Task: estimate the ML-r²SCAN result for the Pt3Al/a-ZrO2 interface (remark: a learned potential made the glass).
Answer: work of adhesion W_ad for rigid separation 1.85 J/m²